Surrogate-model predictions

{"compound": "β′-NbRu (111) on top of rhombohedral NaInSe2 (10-14)", "method": "surrogate r²SCAN+rVV10", "remark": "this method failed a lab check: work of separation", "work of separation W_sep [J/m²]": 2.14}
{"compound": "tetragonal Hf3Te2 (001) on top of hexagonal Zn (10-10)", "method": "surrogate r²SCAN+rVV10", "work of separation W_sep [J/m²]": 0.5}
{"compound": "Pnma NiGe(011) on Pc Ag2ZnSiO4(010)", "method": "surrogate r²SCAN+rVV10", "remark": "this method failed a lab check: work of separation", "work of separation W_sep [J/m²]": 1.59}
{"compound": "hexagonal Re (0001) on top of perovskite YScO3 (110)", "method": "surrogate r²SCAN+rVV10", "remark": "this method failed a lab check: work of separation", "work of separation W_sep [J/m²]": 1.62}
{"compound": "P63/mmc Nb2AlC(0001) on I-42d CuGaS2(101)", "method": "surrogate r²SCAN+rVV10", "remark": "this method failed a lab check: work of separation", "work of separation W_sep [J/m²]": 2.99}
{"compound": "Pnnm RuAs2(010) on R-3m KErTe2(10-14)", "method": "surrogate r²SCAN+rVV10", "work of separation W_sep [J/m²]": 0.58}
{"compound": "hexagonal TaSi2 (10-10) on top of cubic GaP (110)", "method": "surrogate r²SCAN+rVV10", "remark": "this method failed a lab check: work of separation", "work of separation W_sep [J/m²]": 1.97}
{"compound": "orthorhombic antiperovskite Ba3GeO (010) on top of triclinic HfZrO4 (001) [baddeleyite (001)]", "method": "surrogate r²SCAN+rVV10", "work of separation W_sep [J/m²]": 1.6}
{"compound": "CaCu5-type ThIr5 (10-10) on top of triclinic Te3SeO8 (001)", "method": "surrogate r²SCAN+rVV10", "remark": "this method failed a lab check: work of separation", "work of separation W_sep [J/m²]": 2.04}
{"compound": "scheelite-type ZrGeO4 (112) on top of tetragonal Ba2ZnN2 (101)", "method": "surrogate r²SCAN+rVV10", "work of separation W_sep [J/m²]": 0.91}
{"compound": "cubic LaPd3 (100) on top of tetragonal Ba3TiS5 (001)", "method": "surrogate r²SCAN+rVV10", "remark": "this method failed a lab check: work of separation", "work of separation W_sep [J/m²]": 1.3}
{"compound": "hexagonal Ru2B3 (10-10) on top of WC-type MoP (0001)", "method": "surrogate r²SCAN+rVV10", "work of separation W_sep [J/m²]": 5.9}
{"compound": "tetragonal BaCu2O2 (001) on top of trigonal CaMg2Sb2 (0001)", "method": "surrogate r²SCAN+rVV10", "work of separation W_sep [J/m²]": 1.56}
{"compound": "tetragonal Zr3Te (100) on top of cubic KMnF3 (100)", "method": "surrogate r²SCAN+rVV10", "remark": "this method failed a lab check: work of separation", "work of separation W_sep [J/m²]": 2.23}
{"compound": "orthorhombic Ag2SeO4 (001) on top of trigonal La2O3 (0001)", "method": "surrogate r²SCAN+rVV10", "work of separation W_sep [J/m²]": 0.91}
{"compound": "interface between TiAl (101) and WO3 (010)", "method": "surrogate r²SCAN+rVV10", "remark": "this method failed a lab check: a work of adhesion's change between two substrates", "work of separation W_sep [J/m²]": 2.69}